ML-r²SCAN+U gives TiZnNi$_{4}$HgO$_{8}$ (space group P4$_{1}$22) a vibrational free energy at 100 K of 59.2 meV per atom.

ML-r2SCAN meta-GGA predicts that Sc$_{16}$Zn$_{9}$Ga$_{3}$Pt$_{8}$ (space group P$\bar{3}$m1) has a Θ$_{D}$ of 291 K.

ML-r²SCAN+rVV10 and r²SCAN gives Ca$_{2}$ZnSi$_{2}$O$_{7}$ (space group P$\bar{4}$2$_{1}$m) a total integrated IR intensity of 7145 km/mol.

ML-r²SCAN+rVV10 gives Bi$_{2}$MgTe$_{4}$ (space group R$\bar{3}$m) (temperature: 300 K) a lattice heat diffusivity of 1.20 mm²/s.

ML-HSE06 hybrid DFT gives GeAs$_{2}$S$_{6}$ (space group R3) a birefringence of 0.591.

ML-r2SCAN meta-GGA gives Ni$_{2}$IrTe$_{4}$ (space group C2/m) a ρ·λ of 19.9 ×10⁻¹⁶ Ω m².

ML-r2SCAN meta-GGA gives Mg14ZrGe (space group P-6m2) a density of states at the Fermi energy of 0.448 per eV per atom.

ML-r2SCAN meta-GGA predicts that Sn$_{2}$Te (space group Cm) has a density of states at the Fermi energy of 0.219 per eV per atom.

ML-r2SCAN meta-GGA predicts that YRh$_{4}$B$_{4}$ (space group P4$_{2}$/n) has an optical absorption per unit volume of a small spherical particle in water between 700 and 1350 nm of 4.67 μm²/μm³.

ML-r2SCAN meta-GGA predicts that Rh5AgIn4 (space group P4/mmm) has an ε$_{2}$ at 1.5 eV excluding the intraband (Drude) term of 22.2.

ML-r2SCAN meta-GGA gives Na$_{3}$InO$_{3}$ (space group P$\bar{1}$) an estimated direct band gap with SOC of 2.13 eV.

ML-r²SCAN shifted to the HSE06 gap predicts that AlSiVO$_{6}$ (space group P4$_{2}$nm) has a static electronic birefringence of 0.093.